1. interface of NaNbO$_3$ with Ba$_x$Pb$_{1-x}$TiO$_3$ (x = 0.5) on a (001) LSAT substrate: an ML model of a dielectric-dependent hybrid + SOC (remark: this method failed a lab check) valence band step from Ba$_{0.5}$Pb$_{0.5}$TiO$_3$ to NaNbO$_3$ -1.3 eV
2. SmOsSi$_3$ in I4mm, tetragonal: ML-DFT-r2SCAN K$_0$ 136 GPa
3. YRu2Ba2 in I4/mmm: ML-DFT-r2SCAN ρ(300 K) 38 μΩ·cm
4. In2Bi15Pd3Au4 in C2/m: ML-r2SCAN+rVV10 predicted E$_{gap}$ 0.0 eV
5. Ni(Mo) alloy at 600 K: ML-DFT-r2SCAN Gibbs free energy of grain boundary segregation -0.3 eV
6. BaSi on AlGaN2(0001): ML-r2SCAN with HSE06 band edges (remark: this method failed a lab check) n-type SBH 0.7 eV
7. Mg$_3$Nb$_3$Sb$_{14}$Te$_{26}$ in P1, triclinic, F substituting for Te, in the growth regime where the defect forms most readily: ML-r2SCAN with HSE06 band edges (remark: further charges may be stable) defect formation energy with E$_F$ halfway between the VBM and CBM 1.5 eV
8. film of NiAl(110) on LiNbO$_3$(11$\bar{2}$0) (lithium niobate type): ML-r2SCAN+rVV10 (remark: this method failed a lab check) separation work 1.1 J/m2